Estimates, from a fitted model

Table. ML-estimated Debye temperature [K].
Zn2SnRu: 295
FeTe3: 246
Sr2CuTe0.91W0.09O6: 392
HfCoC2: 552
LaAl0.9Cu0.1Ge: 327
Zn2Rh3S2: 320
PPbSe2 (P-6m2): 159
Ga2Mo3C: 348
Na0.53Ca0.47Cu3Ru4O12: 527
CaSiCu2: 349
SrAl0.85Ga0.15Ge: 271
BaNi2SnTe2Se2: 192
TmGe2S: 294
Mn2Ge0.04Sb0.96: 234
Ce0.09Gd0.91: 167
NdGe2Au2: 224
Si3As5: 289
BeBr12O3Zn8: 175
Cr0.74Fe1.26As: 349
BaCo2Sb2: 247
Ge2CuBi3: 165
ScCo2NbC2: 486
MoNb0.94Ta0.06V: 353
Nb0.76Pb0.24: 199